Surrogate-model predictions.

ML-r2SCAN predicts that a stack with a mixed oxide of boron (50%) and tin (50%) between amorphous SiO2 and amorphous HfO2 (remark: a learned potential made the glass; this method failed a lab check; the HfO2 is largely crystalline) has a change in threshold voltage of -0.084 V. ML-r2SCAN predicts that the (011) surface of SrZrO3 (space group Cmcm) has an adsorption energy of CH3 calculated with the r²SCAN functional of 1.18 eV. ML-r2SCAN with HSE06 band edges predicts that P on the S site in orthorhombic lanthanum disulfide (in the growth that favours it most) (remark: further charges may be stable) has a defect formation energy E^f for a mid-gap Fermi level of 1.34 eV. ML-r2SCAN with hybrid band edges gives amorphous B2O3 on Ge (remark: a learned potential made the glass; this method failed a lab check) a conduction band offset (B2O3 minus Ge) of 4.88 eV. ML-r2SCAN+rVV10 with HSE06 band edges gives a film of cubic AuZn(100) on cubic Li3Sb(111) (remark: this method failed a lab check) a Schottky barrier to the conduction band of 0.80 eV. ML-r2SCAN+rVV10 with HSE06 band edges gives monolayer BiOCl in contact with ZrN(100) (remark: this method failed a lab check) a Schottky barrier to the conduction band of -0.75 eV. ML-r2SCAN gives Mg2ScTaO6 (space group P21/c) a high-frequency dielectric constant ε_∞ (r2SCAN) of 4.20. ML-r2SCAN+rVV10 predicts that amorphous S46As11Se43 (remark: a learned potential made the glass) has a gravimetric density of 3.26 g/cm^3. ML-RPBE predicts that the (001) surface of Sr2PtZn (space group Amm2) has a work function of 2.30 eV. ML-r2SCAN predicts that Li7O2I2F (space group I4/mmm) has a hole mass of 1.82 mₑ. ML-HSE06 predicts that Cl on the O site in Sr4SiO10 (space group I4/mcm) (remark: further charges may be stable) has a (0/+) donor level above the valence band of 1.49 eV. ML-r2SCAN predicts that LaPtH6 (space group R-3m) has a predicted band gap E_g of 0.00 eV. ML-r2SCAN gives Mg2Ga3SbTe8 (space group Pmn21) (at 300 K) a lattice contribution to thermal conductivity in the isotopically pure limit of 1.46 W m⁻¹ K⁻¹. ML-r2SCAN predicts that DyNaO2 (01-12) (space group R-3m) (remark: 4f levels left out) has an E_vac − E_VBM of 4.51 eV. ML-r2SCAN+rVV10 predicts that In2O3–ZnO–MgO glass (46 mol% In2O3, 36.5 mol% ZnO, 17.5 mol% MgO) (remark: a learned potential made the glass) has a formation energy of -1.83 eV/atom. ML-r2SCAN+rVV10 gives the (102) surface of TlAgCd2As2S6 (space group I-42m) an E_vac − E_VBM of 5.48 eV.